Surrogate-model predictions

[surrogate r²SCAN+rVV10] D8m W5Si3(100)/trirutile-type Bi2MgO6(100) interface (remark: this method failed a lab check: work of separation): work of separation = 4.9 J/m²
[surrogate r²SCAN+rVV10] Mn5Si3-type Ti5Si3(10-10)/tetragonal Ba2OTe(001) interface (remark: this method failed a lab check: work of separation): work of separation = 0.9 J/m²